Learned estimates of DFT results for known or invented materials.

tetragonal AlGe2Sb [I-42d] was studied in ML-r2SCAN+rVV10, where its shear elastic modulus equals 36 GPa.